# Estimates from a network trained on simulations (not first-principles results)

Calculations on the (001) surface of Dy2GeO5 in C2/c (from the bulk band edges) with ML-HSE06 (remark: 4f levels left out) yield a valence band maximum below the vacuum level of 6.6 eV.

Calculations on the (20-1) surface of Ag2Ge5 in C2/c with ML-r2SCAN yield a surface energy σ of 0.6 J/m².

Calculations on Sr interstitial migration in MnSnSr in P4/nmm (path: the easiest) with ML-r2SCAN on a learned potential's paths yield a diffusion energy barrier of 0.6 eV.

Calculations on Cl5N3Sc6 in P212121 with ML-r2SCAN, quasi-harmonic to first order yield a r²SCAN orientation-averaged coefficient of linear thermal expansion at 300 K of 13 10⁻⁶/K.

With ML-HSE06 + spin-orbit coupling, we obtain for InGaN (In content 12.5%)/Mg0.0625Cd0.0625Zn0.875O (substrate: GaN(0001)) (remark: this method failed a lab check) a VBM of In0.125Ga0.875N relative to Mg0.0625Cd0.0625Zn0.875O of 0.1 eV.

Calculations on the P63/mmc Zr(10-10)/P63mc MgTe(10-10) interface with ML-r2SCAN+rVV10 with HSE06 band edges (remark: this method failed a lab check) yield an n-type Schottky barrier height of 1.1 eV.

With ML-HSE06, we obtain for a substitutional F impurity at the O site in silver orthosilicate in P42/n (remark: further charges may be stable) a (+1/0) thermodynamic transition level above the valence band edge of 1.7 eV.

With ML-r2SCAN, we obtain for the VN/H-terminated diamond(111) interface an interface energy per unit area of 0.4 J/m².

With ML-r2SCAN on a learned potential's paths, we obtain for vacancy-mediated N self-diffusion in Cr3NTi3 in Fd-3m (path: the easiest) a diffusion energy barrier of 3.3 eV.

With ML-r2SCAN+rVV10, we obtain for NiAl(110) on MgF2(110) (rutile structure) (remark: this method failed a lab check) a work of interfacial separation per unit area of 0.5 J/m².

Calculations on C12H12AgNO3S in P21 with ML-r2SCAN+rVV10 yield an estimated VBM–CBM gap of 3.2 eV.

Calculations on the CoBr3 homobilayer with ML-r2SCAN+rVV10 (remark: this method failed a lab check) yield a separation work of 0.22 J/m².